According to ML-r2SCAN+rVV10, amorphous silicon calcium oxynitride (Si₀.₆₁Ca₀.₃₉O₀.₇₃₉N₀.₅₈₁) (remark: a learned potential made the glass) has a formation energy E_f of -2.31 eV atom⁻¹.
At the ML-r2SCAN+rVV10 level, Na$_{17}$As$_{13}$Se$_{70}$ glass (remark: a learned potential made the glass) shows a formation energy E_f of -0.13 eV atom⁻¹.
At the ML-r2SCAN+rVV10 level, amorphous Sn23As13S30Te34 (remark: a learned potential made the glass) shows a formation energy E_f of -0.10 eV atom⁻¹.
According to ML-r2SCAN+rVV10, amorphous Zn₀.₅₂Mg₀.₃₂Ge₀.₁₁Sn₀.₀₅O₁.₁₆ (remark: a learned potential made the glass) has a formation energy E_f of -2.01 eV atom⁻¹.
According to ML-r2SCAN, amorphous Nb₀.₆₄B₀.₃₆ (remark: a learned potential made the glass) has a formation energy E_f of -0.27 eV atom⁻¹.
At the ML-r2SCAN level, amorphous W38Ni25S26Si11 (remark: a learned potential made the glass) shows a formation energy E_f of -0.14 eV atom⁻¹.
According to ML-r2SCAN+rVV10, amorphous Al₀.₈₉Mg₀.₀₆Nb₀.₀₅Ox (remark: a learned potential made the glass) has a formation energy E_f of -3.19 eV atom⁻¹.
According to ML-r2SCAN+rVV10, amorphous Sn81Zr11Zn8 oxide (remark: a learned potential made the glass) has a formation energy E_f of -1.93 eV atom⁻¹.
At the ML-r2SCAN+rVV10 level, amorphous B₄N₅H (mass density 3.210 g cm⁻³) (remark: a learned potential made the glass) shows a formation energy E_f of -0.78 eV atom⁻¹.
At the ML-r2SCAN+rVV10 level, amorphous Al oxynitride with 28% N (remark: a learned potential made the glass) shows a formation energy E_f of -2.64 eV atom⁻¹.
According to ML-r2SCAN+rVV10, amorphous Hf₀.₇₂Si₀.₁₈Sr₀.₁O₁.₉ (remark: a learned potential made the glass) has a formation energy E_f of -3.57 eV atom⁻¹.
According to ML-r2SCAN+rVV10, amorphous Ga₀.₃₆Al₀.₃₅In₀.₁₉Zn₀.₁O₁.₄₅ (remark: a learned potential made the glass) has a formation energy E_f of -2.34 eV atom⁻¹.